Output of a DFT surrogate for materials that may not exist.

ML-DFT-HSE06 gives Cl₁₅In₃K₂TiV₃ in P3 a birefringence of 0.058.